# Estimates from a network trained on simulations for known or invented materials (not simulated directly)

| Crystal | Space group | Method | E(VB) − E(VB−1) in the spin channel of the valence-band maximum [eV] |
|---|---|---|---|
| tetragonal Cs2FeCl4 | I4/mmm | ML-r²SCAN+U+rVV10 | 0.966 |
| monoclinic FeTi11O20 | Cm | ML-r²SCAN+U | 0.075 |
| MgLaCrRhO6 | Pc | ML-r²SCAN+U | 0.003 |
| monoclinic MnSnTeO6 | C2/c | ML-r²SCAN+U | 0.005 |
| SnAgCrTe3 | P21/m | ML-r²SCAN+rVV10 | 0.126 |
| monoclinic SrSnNiO5 | C2/c | ML-r²SCAN+U | 0.036 |
| orthorhombic SrZn3V2O8Cl2 | Ibam | ML-r2SCAN | 0.015 |
| triclinic Rb4NpMn2In2I8F5 | P-1 | ML-r²SCAN+U+rVV10 | 0.188 |
| triclinic MgCoSn2V3(AsO4)6 | P1 | ML-r²SCAN+U | 0.108 |
| trigonal CsTlUBr6 | P-31c | ML-r²SCAN+U+rVV10 | 0.000 |
| rhombohedral Mg3CrTa3N8 | R-3m | ML-r2SCAN | 0.020 |
| rhombohedral AcBiRu2O6 | R3 | ML-r²SCAN+U | 0.075 |
| monoclinic Tl5V3O12 | C2/c | ML-r²SCAN+U | 0.005 |
| Ba4SnRu3O12 | R-3m | ML-r2SCAN | 0.027 |
| tetragonal Sr4Al3IrO12 | P4/m | ML-r²SCAN+U | 0.014 |
| ZnCr3O(PO4)3 | P21/m | ML-r²SCAN+U | 0.038 |
| tetragonal Fe4GeS8 | P4_2/mmc | ML-r²SCAN+U | 0.016 |
| monoclinic Ca2Mn3MoF14 | P2_1/c | ML-r²SCAN+U | 0.008 |
| Mo4B4O11 | P1 | ML-r2SCAN | 0.073 |
| K6RuIn2O8 | P-1 | ML-r2SCAN | 0.323 |
| monoclinic Sr2LaUSiSn3S14 | P2_1/c | ML-r²SCAN+rVV10 | 0.001 |
| monoclinic Li3CeMg2Sc4Te11 | C2/m | ML-r2SCAN | 0.410 |
| Cu(BrO3)(OH) | Pnma | ML-r²SCAN+rVV10 | 0.002 |
| monoclinic MnRuTeO6 | C2/c | ML-r²SCAN+U | 0.014 |